- stannite Ag2CdSnS4, C on the S site: ML-r2SCAN+rVV10 with HSE06 band edges (remark: further charges may be stable) E(0/-1) - E_VBM 1.02 eV
- Al2 Ge1 P4 Zn1 (space group No. 121), Se on the P site: ML-r2SCAN with HSE06 band edges (remark: further charges may be stable) E(0/-1) - E_VBM 2.01 eV